Estimated by a model fitted to DFT

{"compound": "SiGe, ordered as zinc blende (the real alloy is random)", "system": "diffusing O interstitials, q = -2", "method": "estimated r2SCAN", "migration barrier [eV]": 1.67}
{"compound": "YF3", "space_group": "Pnma", "system": "interstitial Cr atoms, q = +1, orthorhombic", "method": "ML-estimated r2SCAN", "long-range migration barrier [eV]": 1.26}
{"compound": "Si", "space_group": "Fd-3m", "system": "W migration by the interstitial mechanism, diamond-cubic, charge 0", "method": "ML-estimated r2SCAN", "energy barrier for diffusion (excluding formation) [eV]": 1.74}
{"compound": "Al2O3", "system": "Sb on interstitial sites with charge +3, corundum", "method": "ML-estimated r2SCAN", "migration enthalpy [eV]": 2.93}
{"compound": "ZnTe", "space_group": "F-43m", "system": "Ga interstitial with charge +1, zinc-blende", "method": "ML-r2SCAN", "migration energy [eV]": 0.97}
{"compound": "YOF", "space_group": "R-3m", "system": "diffusing Mn interstitials in charge state +1, rhombohedral", "method": "ML-predicted HSE06", "activation energy for migration [eV]": 2}
{"compound": "ZnS", "space_group": "F-43m", "system": "Br in interstitial configuration in the +3 charge state, zinc-blende", "method": "ML-predicted r2SCAN", "migration energy [eV]": 1.11}
{"compound": "fluorite-type CoSi2", "system": "F_Co–V_Co pair", "method": "ML-r2SCAN", "rate-limiting migration barrier [eV]": 3.3}
{"compound": "TiSi2", "space_group": "Fddd", "system": "arsenic migration by the vacancy mechanism, C54, on Ti's site, paired with a vacancy of Ti", "method": "ML-predicted r2SCAN", "diffusion barrier [eV]": 3.61}
{"compound": "AlAs", "system": "substitutional N on the As sublattice diffusing with a As vacancy in charge state -3, zinc-blende", "method": "ML-predicted r2SCAN", "activation energy for migration [eV]": 2.7}
{"compound": "Sc2O3", "space_group": "Ia-3", "system": "migration of interstitial palladium, bixbyite, charge +3", "method": "ML-predicted HSE06", "kinetic barrier to long-range diffusion [eV]": 1.92}
{"compound": "ZrN", "system": "Ga_N + V_N complex, rock-salt", "method": "estimated r2SCAN", "migration barrier [eV]": 4.29}